# Machine-learning estimates (not calculations)

C16H16ClCdN2O3 (space group P21)
functional: ML-r2SCAN+rVV10 shifted to the HSE06 gap
V-number: 21

LiIO2 (space group #138)
functional: ML-r2SCAN+rVV10 shifted to the HSE06 gap
V-number: 21

BiSrO2I (space group #2)
functional: ML-r2SCAN shifted to the HSE06 gap + SOC
V-number: 18

Ce4O4Br3Cl (space group #38)
functional: ML-r2SCAN+rVV10 shifted to the HSE06 gap
V-number: 42